Surrogate-model predictions

ML-predicted r²SCAN+rVV10 predicts that an Ag(100) [Fm3̄m]/ScPt₃(110) [Pm3̄m] junction has a work of separation per unit area of 3.18 J/m2.
ML-predicted r²SCAN+rVV10 predicts that Y(0001) deposited on BeO(112̄0) (wurtzite type) (remark: this method failed a lab check: a work of adhesion's change between two substrates) has an interface separation energy of 1.2 J/m2.
ML-predicted r²SCAN+rVV10 predicts that a Co(111) [Fm3̄m]/B₄C(010) [Cm] junction (remark: this method failed a lab check: work of separation) has a work of separation per unit area of 3.97 J/m2.
ML-predicted r²SCAN+rVV10 gives a Co(111) [Fm3̄m]/NaInSe₂(101̄4) [R3̄m] junction (remark: this method failed a lab check: work of separation) a work of separation per unit area of 1.47 J/m2.
ML-predicted r²SCAN+rVV10 gives a CoGa(110) [Pm3̄m]/Pd₄Se(110) [P4̄2₁c] junction a work of separation per unit area of 3.29 J/m2.
ML-predicted r²SCAN+rVV10 gives a Nb₃Te(110) [Pm3̄n]/ZrO₂(100) [Pca2₁] junction (remark: this method failed a lab check: work of separation) a work of separation per unit area of 2.32 J/m2.
ML-predicted r²SCAN+rVV10 predicts that Pm-3m SrTiO3(110) on I41/a BaAu2O4(112) has a work of separation per unit area of 1.68 J/m2.
ML-predicted r²SCAN+rVV10 gives W(110) deposited on MgF₂(101) (rutile type) (remark: this method failed a lab check: a work of adhesion's change between two substrates) an interface separation energy of 0.78 J/m2.
ML-predicted r²SCAN+rVV10 gives a Bi₂OS₂(001) [P4/nmm]/LiC(112) [Immm] junction a work of separation per unit area of 0.6 J/m2.
ML-predicted r²SCAN+rVV10 gives a TaMoN(001) [P4/nmm]/MoTe₂(0001) [P6₃/mmc] junction (remark: this method failed a lab check: work of separation) a work of separation per unit area of 0.89 J/m2.
ML-predicted r²SCAN+rVV10 gives a W(100) [Pm3̄n]/ScSi(001) [Cmcm] junction a work of separation per unit area of 4.01 J/m2.
ML-predicted r²SCAN+rVV10 gives R-3c AlF3(0001) on P-1 In4Sn3O12(001) a work of separation per unit area of 1.88 J/m2.
ML-predicted r²SCAN+rVV10 gives C2/m TiO(001) on Fm-3m Au(111) a work of separation per unit area of 2.34 J/m2.
ML-predicted r²SCAN+rVV10 predicts that a CaZrO₃(010) [Pnma]/BaTiO₃(112̄0) [R3m] junction has a work of separation per unit area of 1.41 J/m2.
ML-predicted r²SCAN+rVV10 gives a CoSi₂(111) [Fm3̄m]/ZrN(100) [Fm3̄m] junction a work of separation per unit area of 2.34 J/m2.
ML-predicted r²SCAN+rVV10 gives a Fe₂O₃(011̄2) [R3̄c]/SrO(100) [Fm3̄m] junction a work of separation per unit area of 2.06 J/m2.
ML-predicted r²SCAN+rVV10 gives a ZrRh₃(111) [Pm3̄m]/Ta₂N(101̄0) [P3̄1m] junction a work of separation per unit area of 4.61 J/m2.
ML-predicted r²SCAN+rVV10 gives NiAl(110) on Sr2TiO4(001) (K2NiF4 structure) (remark: this method failed a lab check: a work of adhesion's change between two substrates) an interface separation energy of 1.05 J/m2.
ML-predicted r²SCAN+rVV10 gives a FeNi₃(100) [Pm3̄m]/BaI₂(100) [Pnma] junction (remark: this method failed a lab check: work of separation) a work of separation per unit area of 0.82 J/m2.
ML-predicted r²SCAN+rVV10 gives a Co₂MnSi(111) [Fm3̄m]/ZrGe(001) [Pnma] junction a work of separation per unit area of 4.08 J/m2.
ML-predicted r²SCAN+rVV10 predicts that a TiSi₂(111) [Fddd]/Hf₃AlN(001) [Cmcm] junction has a work of separation per unit area of 2.82 J/m2.
ML-predicted r²SCAN+rVV10 gives I4/mmm WSi2(110) on P63/mcm Hf5Al3N(10-11) a work of separation per unit area of 3.3 J/m2.
ML-predicted r²SCAN+rVV10 gives a TaB(111) [Cmcm]/PdTe(101̄0) [P6₃/mmc] junction a work of separation per unit area of 2.12 J/m2.
ML-predicted r²SCAN+rVV10 gives a TiGe₂(111) [Fddd]/In₂Ge₂O₇(010) [C2/m] junction (remark: this method failed a lab check: work of separation) a work of separation per unit area of 1.36 J/m2.
ML-predicted r²SCAN+rVV10 gives a CoGa₃(001) [P4₂/mnm]/Li₃NbO₄(100) [I4̄3m] junction (remark: this method failed a lab check: work of separation) a work of separation per unit area of 0.68 J/m2.
ML-predicted r²SCAN+rVV10 gives a CrB(010) [Cmcm]/CsAu(110) [Pm3̄m] junction (remark: this method failed a lab check: work of separation) a work of separation per unit area of 1.26 J/m2.
ML-predicted r²SCAN+rVV10 predicts that a TaON(111) [P2₁/c]/NaCl(100) [Fm3̄m] junction has a work of separation per unit area of 0.44 J/m2.
ML-predicted r²SCAN+rVV10 gives a HfRu(110) [Pm3̄m]/MoTe₂(001) [P2₁/m] junction a work of separation per unit area of 1.8 J/m2.
ML-predicted r²SCAN+rVV10 gives P-3m1 Sc2C(0001) on P42/mnm SnO2(101) (remark: this method failed a lab check: work of separation) a work of separation per unit area of 5.31 J/m2.
ML-predicted r²SCAN+rVV10 predicts that a Ca(100) [Fm3̄m]/Mo₂B(001) [I4/mcm] junction has a work of separation per unit area of 2.5 J/m2.
ML-predicted r²SCAN+rVV10 gives a Nb(110) [Im3̄m]/LuNbO₄(110) [C2/c] junction (remark: this method failed a lab check: work of separation) a work of separation per unit area of 1.58 J/m2.
ML-predicted r²SCAN+rVV10 gives a TiSi₂(111) [Fddd]/KCl(100) [Fm3̄m] junction (remark: this method failed a lab check: work of separation) a work of separation per unit area of 0.27 J/m2.